README: all listed values are machine-learned estimates of what the stated method would give and should not be cited as calculations or measurements. Some random noise has been added.

For the Pt_i defect at the plane of contact between Hf4CuSi4 and Si(110) (remark: an idealized interface), the ML-predicted r2SCAN segregation energy (final minus initial energy as the dopant leaves the semiconductor interior for the best interface site) is about -3.2 eV.
The ML-predicted r2SCAN+rVV10 result for the interfacial work of separation (both surfaces relaxed, impurity retained by the one that binds it more strongly) of Re(0001)/rutile-type TiO2(101) with F at a coverage of 0.27 ML between film and substrate (remark: this method failed a lab check: a work of adhesion's change between two substrates) is 1.6 J/m2.
The binding energy (drop in energy from two distant neutral defects to one neutral pair) that ML-predicted HSE06 assigns to the Sb-on-Sc substitution adjacent to the V_O defect in bixbyite Sc2O3 is 1.7 eV.
Applied to a single Na atom replacing Hf as a nearest neighbour of a single Al interstitial in polar orthorhombic HfO2, ML-predicted HSE06 gives the pair binding energy (neutral charge states, negative if unbound) as 7.4 eV.
ML-predicted HSE06 full dissociation energy (cost of separating the cluster into a vacancy and individual dopants, all neutral) for a vacancy whose nearest neighbours include one Mg and two Zn in germanium: 3.5 eV.
[ML-predicted r2SCAN] The minimum segregation energy (interface minus semiconductor interior, at the most favourable site) for an interface between TiPt3 and Si(001) containing one In atom in place of a host Si atom (remark: an idealized interface) is -0.6 eV.
Q: What is the ML-predicted HSE06 binding energy (separated minus paired, all defects neutral) for the first-neighbour pair formed by a single Au interstitial and Bi at a site normally held by O in rhombohedral LaAlO3? A: 1.10 eV.
Next is Ge with a substitutional Sn atom sitting right next to the F_i defect (remark: all defects neutral), where ML-predicted HSE06 puts the defect-defect binding energy at 1.0 eV.
Note that the ML-predicted r2SCAN segregation energy per atom (most stable interface position minus a position inside the semiconductor) for one C atom in place of a host Si atom located at the Si(111)/TiCu2Al boundary (remark: an idealized interface) is about -0.6 eV.
At the ML-predicted HSE06 level, the defect-defect binding energy for Zn on the Si sublattice in the first coordination shell of Sc on the Si sublattice in SiGe, ordered as zinc blende (the real alloy is random) (remark: all defects neutral) is 0.17 eV.
In ML-predicted r2SCAN, the solute segregation energy (energy with the dopant at its preferred interface site less that with it in the semiconductor) associated with In at a site normally held by Ge at an interface site in the VSn2/Ge(111) stack (remark: an idealized interface) is about -0.77 eV.
The ML-predicted r2SCAN result for the interface segregation energy (referenced to the dopant inside the semiconductor, negative if the best interface site attracts it) of Cu at an interstitial site at the interface of WN on Si(110) (remark: an idealized interface) is -0.6 eV.
In the case of the first-neighbour pair formed by Sc at an interstitial site and the Mo_B substitutional defect in BAs (F-43m), the binding energy (separated minus paired, all defects neutral) from ML-predicted HSE06 is about 2.1 eV.
With the ML-predicted r2SCAN+rVV10 functional, the relaxed work of adhesion for an overlayer of Tl(0001) on ζ-Fe2N-type Mo2C(110) with 10.9 atoms/nm² of Cl at the buried interface (remark: this method has passed no lab check, and failed one on pairs that react) works out to 1.3 J/m².
The ML-predicted HSE06 functional places the binding energy (cost of moving the two defects far apart, all species neutral) for Li on the Zn sublattice and a vacancy left by a missing S atom on neighbouring sites in ZnS at 3.7 eV.
The ML-predicted HSE06 prediction for the pair dissociation energy (energy needed to split the neutral pair into isolated neutral defects) of a complex of the Al interstitial and the Ag-on-Si substitution at nearest-neighbour separation in silicon is 2.6 eV.
With the ML-predicted r2SCAN functional, the relaxed work of separation (cost per unit area of detaching the film, with the impurity on the more favourable face) for Rh(111) deposited over O at a dose of 5.8e14 cm^-2 on Si3N4(0001) (α-silicon nitride structure) (remark: not checked against measurements) works out to 1.2 J/m².
In ML-predicted HSE06, the neutral-interstitial binding energy associated with H at an interstitial site added to the vacancy-centred Ga3V cluster in germanium is about 2.5 eV.
